Task: estimate the ML-r2SCAN result for NiCu15 in P-6m2.
Answer: plasmonic FOM (−Re ε/Im ε) at 633 nm 0.95

Task: estimate the ML-r2SCAN result for MgUGa16Si2C2 in P4/nmm.
Answer: charge-current spin polarization Pj -21 %